Estimates, from a fitted model

Bear in mind that BeCoFSe has an ML-estimated photoelectric threshold of 5.28 eV.
So the ML-estimated C_44 of Ca0.98Eu0.02 is 11.1 GPa.
KBiSe$_2$O$_6$ (Pnma) is characterized by an ML-estimated energy gap of 3.56 electron-volts.
Ti$_3$Bi$_2$S$_9$ | ML-estimated total thermal conductivity | 1.8 W/m·K